Surrogate-model predictions

estimated r2SCAN+rVV10 gives a film of hexagonal Tc(0001) on perovskite YScO$_3$(110) (remark: this method failed a lab check: work of separation) a work of separation per unit area of 1.6 J m⁻².
estimated r2SCAN+rVV10 predicts that P63/mmc Be(0001) on Cmce CoGe2(111) has a work of separation per unit area of 2.38 J m⁻².
estimated r2SCAN+rVV10 gives a film of tetragonal Y$_2$BiO$_2$(101) on tetragonal TiGa$_3$(101) a work of separation per unit area of 1.46 J m⁻².
estimated r2SCAN+rVV10 gives a film of trigonal TiTe$_2$(0001) on cubic SrTl(111) a work of separation per unit area of 1.03 J m⁻².
estimated r2SCAN+rVV10 gives a film of tetragonal Ti$_2$N(110) on body-centered tetragonal In(110) a work of separation per unit area of 3.12 J m⁻².
estimated r2SCAN+rVV10 gives Mg(0001) on CuAl2-type Ni$_2$B(112) (remark: this method has passed no lab check, and failed one on pairs that react) an interface separation energy of 2.99 J m⁻².
estimated r2SCAN+rVV10 gives P63/mmc Ru(10-10) on Cmc21 BaZnF4(010) (remark: this method failed a lab check: work of separation) a work of separation per unit area of 0.64 J m⁻².
estimated r2SCAN+rVV10 predicts that P63/mcm Zr5Ge3(10-10) on P-6m2 MoP(10-10) has a work of separation per unit area of 3.89 J m⁻².